# Approximate values from a learned model (not first-principles results)

When LaGa3O6 (space group #14) is calculated with ML-r2SCAN, the electronic permittivity is 3.89.